Estimates, from a fitted model

Columns: ML-estimated forbidden gap [eV]; ML-estimated thermal expansion coefficient [ppm/K]; ML-estimated formation enthalpy [eV per atom]; ML-estimated Debye characteristic temperature [K]; ML-estimated Young's modulus [GPa]
Sr2HN (R-3m) | 1.91, 15.9, -0.74, 322, 77
KDySe2 | 3.09, 16.3, -1.99, 236, 62
GaAs0.23P0.77 | 2.13, 5.5, -0.49, 413, 131
FeGe3In6Na6Te19 | 1.29, 15.7, -0.50, 140, 22.6
K0.08Rb0.92SnBr3 (P21/m) | 2.59, 32.6, -1.32, 128, 18.0
Na2Ca1.9Sr0.1S3O12 | 7.43, 18.5, -2.29, 415, 61
CdGa1.96Al0.04O4 | 3.56, 6.7, -2.03, 442, 165
SrTa2As2O9 | 3.88, 8.9, -2.54, 370, 121
Br3Cl2In3MgS3 | 2.80, 19.7, -1.18, 183, 31.3
InKSi2Te6 | 1.35, 18.4, -0.44, 153, 25.5
As2Ca2Sr | 1.88, 15.4, -1.33, 267, 58
MoS0.52Se1.48 | 1.64, 8.9, -0.83, 272, 88
BrGaSe | 3.00, 19.3, -0.92, 172, 30.0
Cd3Li2O12Ru4 | 0.38, 8.6, -1.37, 409, 136
Cd0.05Mg0.95PtB2O6 | 2.97, 7.1, -2.14, 570, 224
NbSb9O25 | 3.67, 5.9, -1.63, 468, 188